Estimates, from a fitted model

# ML-estimated electrical resistivity [μΩ cm]; ML-estimated shear modulus [gigapascals]; ML-estimated bulk modulus K [GPa]; ML-estimated α_L [10⁻⁶ K⁻¹]; ML-estimated highest phonon frequency [cm⁻¹]
Mn3O = 204 69 119 15.9 436
V0.2Mn3.8N = 170 88 152 14.3 600
Cs2Ga3Hg4IrYb2 = 129 16.1 34.9 22.6 195
InPd4 = 11.8 52 165 12.8 199
TbSe3 = 55 26.8 51 13.8 237
PPdYb = 125 43.1 119 13.4 295
CaCr2As2 = 51 30.5 66 15.6 278
Sr0.95Ca0.05 = 21.1 5.6 12.4 23.3 115
P-62m Dy3Mn3SiSn2 = 207 47.1 79 13.5 281
Mo2Si3 = 33.0 162 210 8.2 452
CeGaAl3 = 45.8 48.1 80 13.7 356
Pt0.99Pd0.01 = 11.1 64 289 8.9 193
B2OPrPt2 = 83 76 197 8.8 935
I4/mmm CuTa2 = 32.1 76 197 8.2 214
B7RuTb3 = 100 135 173 8.2 846
AgGa3Pr = 29.5 39.7 80 15.7 235
PrGa12Fe4 = 98 60 102 15.0 293
nickel dihydride (NiH2) = 23.2 60 144 15.5 1176
Pnma FeSb = 356 58 87 15.8 254
AlGeTi = 46.3 74 107 11.9 376
P6322 MgNb3Te6 = 267 34.0 62 12.4 301
Bi2CeRh2 = 102 35.7 101 13.9 201
GeHfMg = 66 60 94 12.0 300
B2CIr2Pr = 64 77 226 7.2 1172
Fm-3m HfNbO5TaTiZr = 124 98 199 6.7 626
Co0.9Al0.1 = 16.8 80 175 11.5 323
Al2N2Tb = 31.9 100 151 8.4 652
Cu2OZr4 = 154 56 144 10.2 430
dysprosium monoselenide (DySe) = 45.6 36.1 84 13.2 180
Nd0.25Eu0.75 = 131 9.8 13.0 28.9 105
AlHf2S = 41.2 69 139 9.2 425
I4/mmm B4C3Rh4Y3 = 47.0 70 187 8.0 1201